At the ML-r2SCAN+rVV10 level, the (100) face of Na1 P1 S4 Sr1 [P2_1/m] shows an ionisation energy of 5.61 eV.

At the ML-r2SCAN meta-GGA level, a dilute Si solute in body-centered tetragonal indium metal shows a solution enthalpy referenced to the pure solute element of 1.24 eV.